Machine-learning estimates, not calculations

| compound | theory | remark | work of separation [J/m²] |
|---|---|---|---|
| hexagonal NbB₂(0001) deposited on hexagonal Ru(101̄0) | ML-predicted r²SCAN+rVV10 | - | 6.07 |
| P63/mmc Cd(10-10) on I-42d ZnGeAs2(110) | ML-predicted r²SCAN+rVV10 | this method failed a lab check: work of separation | 1.01 |
| tetragonal CrO₂(100) deposited on cubic ZrIr₃(111) | ML-predicted r²SCAN+rVV10 | - | 2.22 |
| cubic TiRu(111) deposited on rhombohedral perovskite PrAlO₃(011̄2) | ML-predicted r²SCAN+rVV10 | this method failed a lab check: work of separation | 2.15 |
| tetragonal Hf₂Ge(211) deposited on fcc Cu(100) | ML-predicted r²SCAN+rVV10 | - | 3.38 |
| Ca(111)/rock salt-structured HfN(110) | ML-predicted r²SCAN+rVV10 | this method has passed no lab check, and failed one on pairs that react | 2.66 |
| tetragonal TiAl₃(001) deposited on rhombohedral NaInS₂(101̄4) | ML-predicted r²SCAN+rVV10 | this method failed a lab check: work of separation | 1.67 |
| orthorhombic Pd₃S(110) deposited on orthorhombic CaTiO₃(100) | ML-predicted r²SCAN+rVV10 | this method failed a lab check: work of separation | 0.69 |
| P21/m TaS3(10-2) on I4/mcm Zr2Si(001) | ML-predicted r²SCAN+rVV10 | - | 3.08 |
| tetragonal GeO₂(100) deposited on orthorhombic SrSnO₃(010) | ML-predicted r²SCAN+rVV10 | - | 1.12 |
| C11b TaNi₂(112) deposited on cubic TaC(100) | ML-predicted r²SCAN+rVV10 | - | 4.27 |
| Pm-3m NiAl(110) on R-3m RbSmS2(11-20) | ML-predicted r²SCAN+rVV10 | this method failed a lab check: work of separation | 0.98 |